Predictions of a model fitted to DFT.

Calculations on a (001)-oriented surface of Sr<sub>6</sub>Ir<sub>5</sub> (No. 139) with ML-r²SCAN yield a work function φ of 2.59 eV. Calculations on Sc<sub>3</sub>Ni<sub>3</sub>Si (No. 12) with ML-r²SCAN yield a ρ(300 K) of 52 μΩ-cm. With ML-r²SCAN, we obtain for MgZn12Hg2Te15 (I-4) a predicted band gap of 1.43 eV. With ML-r²SCAN, we obtain for paired Ni-on-La and La-on-Ni antisites in LaNb<sub>3</sub>Ni<sub>8</sub>Sn<sub>2</sub> (No. 47) (charge: 0) an energy required to interchange two atoms on nearby lattice sites of 3.18 eV. With ML-r²SCAN, we obtain for La<sub>3</sub>SbO<sub>3</sub> (No. 12) a valence-band hole effective mass of 0.42 mₑ. With ML-r²SCAN+rVV10, we obtain for non-crystalline Te<sub>0.75</sub>Ti<sub>0.25</sub>O<sub>2</sub> (remark: a learned potential made the glass) a formation energy per atom of -1.62 eV atom⁻¹. With ML-r²SCAN+rVV10 with HSE06 band edges, we obtain for Fd-3m C(110) on F-43m TiNiSn(110) a valence band offset ΔE<sub>v</sub> (positive if lower in TiNiSn) of -0.32 eV. Calculations on a bilayer of Ta<sub>2</sub>O<sub>5</sub> with ML-r²SCAN+rVV10 (remark: this method failed a lab check) yield a work of separation W<sub>sep</sub> of 0.434 J/m².